Pnma Sb2S3(100) on P4/nmm PbClF(001) by ML-r2SCAN+rVV10 with HSE06 band edges → barrier height for holes going from Sb2S3 to PbClF 2.0 eV